## Tm2MnCr2O14Te2 (P-1)
ML-r²SCAN and HSE06 results
static dielectric constant κ: 11.9

## Sr6ZnSn2 (P-3m1)
ML-DFT (r2SCAN) results
predicted VBM–CBM gap: 0.00 eV

## yttrium disilicate (Y2Si2O7) (C2/m), manganese-for-yttrium substitution
ML-hybrid DFT (HSE06) results
remark: further charges may be stable
charge-state transition level (0/−) referenced to the VBM: 2.34 eV

## CsLaSn6Ge2PbS12 (P-1)
ML-r²SCAN+rVV10 results
electron effective mass: 0.65 m_e

## NbB2Ti (Pbam)
ML-DFT (r2SCAN) results
ω_p: 3.96 eV

## TmN2Ge2 (I4/mmm), N_i migration, path: the easiest
ML-r²SCAN on a learned potential's paths results
migration barrier: 0.88 eV

## Cr3B4 (Immm)
ML-DFT (r2SCAN) results
direction-averaged coefficient of linear thermal expansion (CLTE) at room temperature: 6.2 ppm/°C

## elemental tantalum (Ta) (Im-3m), Si in dilute solid solution
ML-DFT (r2SCAN) results
enthalpy of solution from the pure element: -0.68 eV

## Sr5Si3/AlN (000-1) interface
ML-r²SCAN with HSE06 band edges results
remark: this method failed a lab check
Schottky barrier to the conduction band: 3.19 eV

## Pt3Sn (111)/MoO3 (100) (molybdite structure) interface
ML-r²SCAN+rVV10 with HSE06 band edges results
Schottky barrier to the conduction band: 0.40 eV

## Th2Si2NbN7 (P-421m), (100) surface plane
ML-DFT (r2SCAN) results
valence band maximum below the vacuum level: 4.90 eV

## RbBr (100) [Fm-3m]/Gd3GaO6 (110) [Cmc21] stack
ML-r²SCAN+rVV10 with HSE06 band edges results
remark: 4f levels left out
VBO (RbBr relative to Gd3GaO6): -0.54 eV

## Sr4SbPBr2 (P2/m)
ML-r²SCAN+rVV10 results
electron effective mass: 0.42 m_e

## amorphous Si77B23 oxynitride with 53% N
ML-r²SCAN+rVV10 results
remark: a learned potential made the glass
ΔE_f: -1.79 eV per atom

## a-SiO2/a-HfO2 interface with Sm–Mg oxide interlayer (cation ratio 75:25)
ML-DFT (r2SCAN) results
remark: a learned potential made the glass; this method failed a lab check; the HfO2 is largely crystalline
ΔV_th: -0.477 V

## NiV2Ti (P4mm)
ML-DFT (r2SCAN) results
predicted VBM–CBM gap: 0.00 eV

## Ga0.4375Al0.5625As/GaP0.1875As0.8125 heterostructure, pseudomorphic on GaP(001)
ML-HSE06+SOC results
remark: this method failed a lab check
VBO (Al0.5625Ga0.4375As relative to GaAs0.8125P0.1875): -0.22 eV

## CuTe/GaAs (001) interface
ML-r²SCAN with HSE06 band edges results
remark: this method failed a lab check
Schottky barrier to the conduction band: 0.76 eV

## SrBeF4 (I41/a)
ML-r²SCAN+rVV10 results
directionally averaged lattice thermal conductivity κ_l at room temperature for a monoisotopic composition (Peierls–Boltzmann equation, r2SCAN): 3.5 W/(m K)

## monolayer Bi2Se3 on NiSi2(110)
ML-r²SCAN+rVV10 results
unrelaxed W_sep: 0.42 J m⁻²

## Sr7Si3N6F8 (R-3m)
ML-r²SCANh results
predicted VBM–CBM gap: 3.83 eV

## amorphous In0.43Sn0.4Ga0.17O1.7
ML-r²SCAN+rVV10 results
remark: a learned potential made the glass
Young's modulus: 118 GPa

## amorphous Si0.88Al0.12OxNy (N/(N+O) = 0.43)
ML-r²SCAN+rVV10 results
remark: a learned potential made the glass
Young's modulus: 152 GPa

## luzonite-type Ga3InN4, interstitial H atom (H_i)
ML-hybrid DFT (HSE06) results
remark: further charges may be stable
charge-state transition level (+/0) referenced to the VBM: 2.12 eV

## Fr2TlScBr6 (Fm-3m)
ML-r²SCAN+rVV10 results
electron effective mass: 3.1 m_e

## NiAl(110) on Ca-ended CaTiO3(010) (orthorhombic perovskite structure)
ML-r²SCAN+rVV10 results
remark: this method failed a lab check
work of separation: 1.15 J m⁻²

## InTiNi2 (Pmma)
ML-DFT (r2SCAN) results
formation enthalpy: -0.35 eV per atom

## FrNaMgSn (Pmmn)
ML-r²SCAN+rVV10 results
bulk modulus B: 16.1 GPa

## Cu2RhZr (P2/m)
ML-DFT (r2SCAN) results
formation enthalpy: -0.40 eV per atom

## BiAc3O3 (C2/m), O vacancy (V_O)
ML-hybrid DFT (HSE06) results
remark: further charges may be stable
charge-state transition level (0/−) referenced to the VBM: 0.60 eV

## AlTi4N3 (0001) [P63/mmc] deposited on AlN (10-10) [P63mc]
ML-r²SCAN+rVV10 with HSE06 band edges results
remark: this method failed a lab check
Schottky barrier to the conduction band: 2.44 eV

## amorphous Te0.57Mg0.34B0.09O1.615
ML-r²SCAN+rVV10 results
remark: a learned potential made the glass
mass density (ρ): 4.78 g/cc